According to ML-HSE06, AlP3O6F6 (space group No. 167) has an ε∞ of 2.0.

At the ML-r2SCANh level, BiLaO3 (space group Pna21) shows an ε∞ of 4.6.

At the ML-r2SCAN level, LuNb3Al2O12 (space group P-1) shows an ε∞ of 4.6.

At the ML-HSE06 level, Ga4CO4 (space group No. 36) shows an ε∞ of 3.7.

At the ML-r2SCAN and r2SCAN+rVV10 level, dibismuth tritelluride (Bi2Te3) (space group No. 11) shows an ε∞ of 21.

According to ML-HSE06, AlK3Se3 (space group No. 12) has an ε∞ of 3.5.

At the ML-r2SCAN level, Hg4BeTe5 (space group I-4) shows a r2SCAN-calculated ε_inf of 13.

According to ML-r2SCAN, Ruddlesden–Popper Ti3Sr4O10 has a r2SCAN-calculated ε_inf of 5.1.

According to ML-HSE06, V4Mg9Li6P2O23 (space group No. 2) has an ε∞ of 3.2.

According to ML-r2SCAN+U, Ni4Mn12Ca3O17 (space group No. 11) has an ε∞ of 5.7.

At the ML-HSE06 level, Li5NbCuAsO7 (space group C2/c) shows an ε∞ of 4.1.

According to ML-HSE06, on the structure from r2SCAN+U, Li3Sb4O12 (space group No. 2) has an ε∞ (HSE06) of 3.6.